Machine-learning estimates, not calculations

4H-carborundum, substitutional calcium impurity at the silicon site adjacent to a substitutional platinum impurity at the silicon site (Ca<sub>Si</sub>–Pt<sub>Si</sub>) / surrogate HSE06 (remark: shallow levels aren't counted) / trap level E<sub>t</sub> − E<sub>v</sub> (0/+): 0.41 eV
monoclinic hafnium(IV) oxide, substitutional molybdenum impurity at the hafnium site adjacent to a substitutional sulfur impurity at the oxygen site (Mo<sub>Hf</sub>–S<sub>O</sub>) / ML-predicted HSE06 (remark: shallow levels aren't counted) / trap level E<sub>t</sub> − E<sub>v</sub> (+/2+): 2.58 eV
baddeleyite (zirconium(IV) oxide), substitutional titanium impurity at the zirconium site adjacent to a nitrogen interstitial (Ti<sub>Zr</sub>–N<sub>i</sub>) / ML-estimated HSE06 (remark: shallow levels aren't counted) / trap level E<sub>t</sub> − E<sub>v</sub> (2−/−): 3.55 eV